Machine-learning estimates, not calculations

{"formula": "3C-SiC", "case": "complex formed by an interstitial vanadium atom and a S atom occupying a Si lattice site", "xc": "surrogate HSE06", "remark": "shallow levels aren't counted", "transition level ε(1+/0) measured from the VBM [eV]": 1.87}
{"formula": "alpha-Al2O3", "case": "Li_Al substitutional defect as a nearest neighbour of a single Li atom replacing Al", "xc": "estimated HSE06", "remark": "shallow levels aren't counted", "thermodynamic charge transition level (-3/-4) from the valence band [eV]": 3.07}
{"formula": "α-quartz SiO2", "case": "nearest-neighbor pair of an arsenic atom occupying a silicon site and arsenic at an oxygen site", "xc": "ML-estimated HSE06", "remark": "shallow levels aren't counted", "transition level above valence band (+1/0) [eV]": 2.42}
{"formula": "monoclinic HfO2", "sg": "P21/c", "case": "Cd_Hf-F_O pair", "xc": "ML-estimated HSE06", "remark": "shallow levels aren't counted", "transition level above valence band (+1/0) [eV]": 0.82}
{"formula": "beta-Si3N4", "sg": "P63/m", "case": "nearest-neighbour configuration of Mn substituting for Si and the O_N substitutional defect", "xc": "ML-HSE06", "remark": "shallow levels aren't counted", "(0/-1) level measured from the valence band maximum [eV]": 2.44}
{"formula": "bixbyite In2O3", "case": "Be on the In sublattice in the first coordination shell of Mg occupying one In site", "xc": "estimated HSE06", "remark": "shallow levels aren't counted", "transition level above valence band (-1/-2) [eV]": 1.68}
{"formula": "monoclinic ZrO2", "case": "As on O's site next to Fe on Zr's site", "xc": "ML-estimated HSE06", "remark": "shallow levels aren't counted", "thermodynamic +3/+2 level above the valence band [eV]": 2.2}
{"formula": "wurtzite GaN", "case": "Sc_Ga-W_Ga pair", "xc": "surrogate HSE06", "remark": "shallow levels aren't counted", "transition level for +1/0 relative to the VBM [eV]": 2.9}
{"formula": "rutile GeO2", "case": "nearest-neighbour configuration of an extra Ge atom between lattice sites and one Na atom in place of a host Ge atom", "xc": "ML-estimated HSE06", "remark": "shallow levels aren't counted", "position of the +2/+1 level above the VBM [eV]": 1.27}
{"formula": "wurtzite AlN", "case": "single Si atom replacing Al in the first coordination shell of Br substituting for N", "xc": "surrogate HSE06", "remark": "shallow levels aren't counted", "+1/0 level relative to the VBM [eV]": 5.16}
{"formula": "HfZrO4", "sg": "Pc", "case": "Be_Hf-V_Zr pair, an ordered alloy", "xc": "estimated HSE06", "remark": "shallow levels aren't counted", "energy of the -3/-4 transition above the valence band top [eV]": 2.07}
{"formula": "β-Ga2O3", "case": "N on O's site next to interstitial Cu", "xc": "surrogate HSE06", "remark": "shallow levels aren't counted", "ε(+3/+2) above the valence band maximum [eV]": 0.82}
{"formula": "diamond", "case": "nearest-neighbor pair of an extra, interstitial Cu atom and an Al atom occupying a C site", "xc": "ML-HSE06", "remark": "shallow levels aren't counted", "thermodynamic -1/-2 level above the valence band [eV]": 5.09}
{"formula": "bixbyite Y2O3", "case": "Sc at an Y site paired with interstitial F", "xc": "ML-HSE06", "remark": "shallow levels aren't counted", "transition level above valence band (-1/-2) [eV]": 5.62}